# Values estimated by a neural network for possibly hypothetical materials (not simulated directly)

formula, space group, theory, remark, result
amorphous SiO₂/HfO₂ gate stack with 75% Ce–25% Nb oxide dipole layer, -, ML-r²SCAN, a learned potential made the glass; this method failed a lab check; the HfO2 is largely crystalline, threshold-voltage change (ΔV_TH) -0.47 V
Cs₃CaHf₂MgP₅, "P3̄m1, trigonal", ML-HSE06, -, predicted band gap 0.3 eV